Ba$_{3}$Mg$_{9}$In$_{4}$Sb$_{3}$As$_{9}$ (Cmce, No. 64) by ML-DFT (PBEsol) -> G-modulus 27.0 GPa
Zr$_{2}$Si$_{3}$Ge$_{3}$Pd$_{6}$ (I$\bar{4}$m2, No. 119) by ML-DFT (r2SCAN) -> G-modulus 54 GPa
MnS$_{3}$ (P2$_{1}$/m, No. 11) by ML-r²SCAN+D4 -> G-modulus 22.1 GPa
Fe$_{3}$Al$_{2}$O$_{2}$N (P$\bar{3}$m1, No. 164) by ML-DFT (r2SCAN) -> G-modulus 85 GPa
Tb$_{2}$PbS (I4$_{1}$/amd, No. 141) by ML-r²SCAN+rVV10 -> G-modulus 43.6 GPa
YBi$_{4}$S$_{7}$ (Cc, No. 9) by ML-r²SCAN+rVV10 -> G-modulus 14.2 GPa
IrGa$_{2}$Sc (P4$_{2}$/mnm, No. 136) by ML-DFT (r2SCAN) -> G-modulus 52 GPa
KF$_{2}$PO$_{2}$ (C2/c, No. 15) by ML-r²SCAN+rVV10 -> G-modulus 9.0 GPa
CeCoIn$_{5}$ (P4/mmm, No. 123) by ML-DFT (r2SCAN) -> G-modulus 43.8 GPa
Ho$_{2}$FeAsO$_{7}$ (Imma, No. 74) by ML-r²SCAN+U -> G-modulus 109 GPa
Sr$_{2}$Ga$_{9}$ (Cmcm, No. 63) by ML-DFT (r2SCAN) -> G-modulus 28.6 GPa
CaAuGa$_{2}$ (Cmcm, No. 63) by ML-DFT (r2SCAN) -> G-modulus 40.2 GPa
Na$_{2}$Cu$_{8}$Ni (Amm2, No. 38) by ML-DFT (r2SCAN) -> G-modulus 38.9 GPa
LiB$_{2}$PN$_{4}$ (I$\bar{4}$2m, No. 121) by ML-DFT (r2SCAN) -> G-modulus 217 GPa
La$_{2}$Rh$_{6}$B (Fm$\bar{3}$m, No. 225) by ML-DFT (PBEsol) -> G-modulus 63 GPa
Cs2Sr3Si4S4O24 (R-3) by ML-r²SCAN+rVV10 -> G-modulus 39.3 GPa
YZnCdAsSe$_{2}$ (P$\bar{3}$m1, No. 164) by ML-DFT (r2SCAN) -> G-modulus 18.2 GPa
Sb$_{4}$SiSe$_{8}$ (F$\bar{4}$3m, No. 216) by ML-r²SCAN+rVV10 -> G-modulus 8.5 GPa
Ca$_{2}$Rh$_{3}$Ru (R$\bar{3}$m, No. 166) by ML-DFT (r2SCAN) -> G-modulus 52 GPa
La2Sn3O9 (P21) by ML-DFT (r2SCAN) -> G-modulus 62 GPa
ordered SGe$_{0.125}$Si$_{1.875}$ (Fmm2, No. 42) by ML-DFT (r2SCAN) -> G-modulus 33.8 GPa
CaIrPN (P4/nmm, No. 129) by ML-DFT (r2SCAN) -> G-modulus 93 GPa
Na$_{5}$As$_{2}$S$_{2}$ (Cmce, No. 64) by ML-DFT (r2SCAN) -> G-modulus 17.2 GPa
Sr$_{2}$Bi$_{2}$O$_{5}$ (P$\bar{1}$, No. 2) by ML-r²SCAN+rVV10 -> G-modulus 24.4 GPa